Machine-learning estimates, not calculations

Compound	Symmetry	System	Theory	Remark	Result
c-Si	-	complex of Ni at an interstitial site and a single Fe interstitial at nearest-neighbour separation	surrogate HSE06	-	complex binding energy with E_F at the conduction band's bottom 0.18 eV
α-quartz SiO2	-	first-neighbour pair formed by As substituting for Si and Lu substituting for Si	surrogate HSE06	-	binding energy (positive if they attract) (Fermi level at the conduction band's bottom) -0.34 eV
CuAu-type InGaAs2	-	Al substituting for Ga with Cu occupying one In site as its nearest neighbour, an ordered alloy	ML-predicted HSE06	-	binding energy (positive if they attract) (Al_Ga(0) + Cu_In(-1) → Al_Ga–Cu_In(-1)) 0.04 eV
MgO	Fm-3m	nearest-neighbor pair of Cu in place of one Mg atom and B substituting for Mg	surrogate HSE06	-	binding energy (attraction positive) for B_Mg(-1) + Cu_Mg(-1) → B_Mg–Cu_Mg(-2) 0.74 eV
polar orthorhombic HfO2	-	N on O's site next to interstitial Mn	ML-HSE06	-	defect-pair binding energy for N_O(-1) + Mn_i(-1) → N_O–Mn_i(-2) 0.08 eV
β-Ga2O3	-	P in place of one O atom paired with an extra, interstitial Ga atom	ML-predicted HSE06	-	neutral binding energy 2.71 eV
hexagonal BN	-	La on B's site next to O on N's site	ML-predicted HSE06	-	binding energy in the neutral charge state 3.26 eV
bixbyite Y2O3	-	Se_O-Li_i pair	estimated HSE06	-	binding energy of the complex formed via Se_O(+2) + Li_i(+1) → Se_O–Li_i(+3) -0.25 eV
fluorite CaF2	-	single O interstitial directly beside Y substituting for Ca	estimated HSE06	-	binding energy (positive if they attract) (Fermi level at mid-gap) 1.2 eV
tetragonal SrTiO3	-	complex of W in place of one Sr atom and a Sr_i interstitial	estimated HSE06	shallow levels aren't counted	+1/0 level below the conduction band minimum 0.15 eV
zinc-blende GaAs	F-43m	substitutional Mo on the Ga sublattice next to O on the As site	ML-predicted HSE06	shallow levels aren't counted	thermodynamic charge transition level (+1/0) from the valence band 0.67 eV
LaAlO3	R-3c	interstitial N diffusion, rhombohedral, charge -1	estimated HSE06	-	migration enthalpy 1.54 eV
wurtzite GaN	P63mc	Mo_Ga-Be_i complex	surrogate HSE06	-	energy gain upon Mo_Ga(+3) + Be_i(+2) → Mo_Ga–Be_i(+5) -2.41 eV
bixbyite In2O3	-	Fe_In-Li_i pair	surrogate HSE06	shallow levels aren't counted	energy of the +2/+1 transition above the valence band top 0.21 eV
ZrSiO4	-	Lu in interstitial configuration, q = +3, zircon-type	ML-predicted r2SCAN	-	migration enthalpy 0.99 eV
CdTe	F-43m	Ar migration by the interstitial mechanism, zinc-blende, charge 0	ML-r2SCAN	-	hopping barrier for long-range diffusion 0.74 eV